1. Y₃Ge₅ contact on 6H-SiC(000-1): ML-r2SCAN with HSE06 band edges (remark: this method failed a lab check) electron Schottky barrier 2.08 eV
2. Y3Au2 on AlGaAs2(001): ML-r2SCAN with HSE06 band edges (remark: this method failed a lab check) electron Schottky barrier 0.53 eV
3. Mo₂N contact on N-terminated diamond(100): ML-r2SCAN with HSE06 band edges (remark: this method failed a lab check) electron Schottky barrier 3.41 eV
4. TaPt2 on Si(001), with segregated Al: ML-r2SCAN with HSE06 band edges (remark: this method failed a lab check) electron Schottky barrier 0.63 eV
5. Hf contact on AlN(000-1): ML-r2SCAN with HSE06 band edges (remark: this method failed a lab check) electron Schottky barrier 0.82 eV
6. Sc₃CoC₄ contact on Ge(100): ML-r2SCAN with HSE06 band edges (remark: this method failed a lab check) electron Schottky barrier 0.36 eV
7. TiSb on InGaP2(001): ML-r2SCAN with HSE06 band edges (remark: this method failed a lab check) electron Schottky barrier 0.72 eV
8. Hf₃Ge₂ contact on Ga₂AsP(001): ML-r2SCAN with HSE06 band edges (remark: this method failed a lab check) electron Schottky barrier 1.00 eV
9. LaRh₂ contact on c-BN(001): ML-r2SCAN with HSE06 band edges (remark: this method failed a lab check) electron Schottky barrier 3.88 eV
10. NbB₂ contact on β-Ga₂O₃(010): ML-r2SCAN with HSE06 band edges (remark: this method failed a lab check) electron Schottky barrier 0.41 eV
11. Ca₅Au₃ contact on 6H-SiC(0001): ML-r2SCAN with HSE06 band edges (remark: this method failed a lab check) electron Schottky barrier 1.00 eV
12. ErPt₂ contact on AlGaN₂(10-10): ML-r2SCAN with HSE06 band edges (remark: this method failed a lab check; 4f levels left out) electron Schottky barrier 2.32 eV
13. ZrNi₂Si₂ contact on ZnS(001): ML-r2SCAN with HSE06 band edges (remark: this method failed a lab check) electron Schottky barrier 1.27 eV
14. NiSi₂ contact on AlGaN₂(0001): ML-r2SCAN with HSE06 band edges (remark: this method failed a lab check) electron Schottky barrier 1.35 eV
15. W contact on ZnO(000-1): ML-r2SCAN with HSE06 band edges (remark: this method failed a lab check) electron Schottky barrier 0.19 eV
16. ZrRu contact on AlN(000-1): ML-r2SCAN with HSE06 band edges (remark: this method failed a lab check) electron Schottky barrier 2.44 eV